Estimates, from a fitted model

Each compound, then its ML-estimated formation enthalpy [eV/atom]
Al1 Cl6 Cs3: -2.23
cesium metaphosphate (CsPO<sub>3</sub>): -2.58
Na2 Se5 (Pnma, orthorhombic): -0.54
Ru2 Y1: -0.26
FeBrO: -1.25
B2 Se6 Sr3: -1.34
Er1 F1 O1: -4.23
platinum(II) bromide (PtBr<sub>2</sub>): -0.32
Nb0.96Pb0.04: -0.03
Ga1 Ho1 O3 (Pnma, orthorhombic): -3.13
B1 K3 N2: -0.59
Ge1 S1 Sb1: -0.25
CsErH4: -0.49
Mn<sub>10.4</sub>W<sub>2.6</sub>: 0.01
BiS<sub>0.21</sub>Te<sub>0.79</sub>Cl: -0.59
B7 Zr2 (C2/m, monoclinic): -0.74
Gd2 H10 Sn9: -0.14
K1 O1 Rb1: -1.24
Br1 Pd1 Ti2: -0.75
Al13 Ba3: -0.26
FeGeAu2: 0.01
Mn<sub>0.85</sub>Zn<sub>0.15</sub>Ga<sub>2</sub>Se<sub>4</sub>: -0.79
Ti<sub>0.62</sub>Hf<sub>0.38</sub>H<sub>2</sub> (Fm-3m, cubic): -0.48
Li2Cu: -0.01